Estimated by a model fitted to DFT

- wurtzite AlN (P63mc), nearest-neighbour configuration of an interstitial O atom and substitutional In on the Al site: ML-HSE06 (remark: shallow levels aren't counted) 0/-2 thermodynamic level below the CBM 2.62 eV
- monoclinic HfO2, nearest-neighbour configuration of Y substituting for Hf and the Ag-on-Hf substitution: estimated HSE06 (remark: shallow levels aren't counted) charge transition level (0/-1) below the conduction band minimum 4.86 eV
- wurtzite ZnO, interstitial H next to interstitial N: surrogate HSE06 (remark: shallow levels aren't counted) transition level below conduction band (+1/0) 1.78 eV
- wurtzite GaN, Y_Ga-Ni_i pair: surrogate HSE06 (remark: shallow levels aren't counted) CBM-referenced depth of ε(+1/0) 1.33 eV